Estimated by a model fitted to DFT

{"formula": "hafnium oxide HfO2", "sg": "Pca2_1", "case": "pair made of S at the O position and an interstitial vanadium atom", "xc": "ML-hybrid DFT (HSE06)", "remark": "shallow levels aren't counted", "(0/-) level relative to the valence band maximum [eV]": 4.78}
{"formula": "Al2O3", "case": "interstitially diffusing Ni in charge state +1, corundum", "xc": "ML-estimated HSE06", "diffusion barrier [eV]": 2.01}
{"formula": "monoclinic ZrO2", "sg": "P21/c", "case": "Sc on Zr's site next to interstitial C", "xc": "ML-HSE06", "remark": "shallow levels aren't counted", "-2/-3 level, VBM-referenced [eV]": 3.88}
{"formula": "3C-SiC", "sg": "F-43m", "case": "B on C's site next to P on C's site", "xc": "ML-estimated HSE06", "binding energy (positive if they attract) (B_C(0) + P_C(+1) → B_C–P_C(+1)) [eV]": 0.29}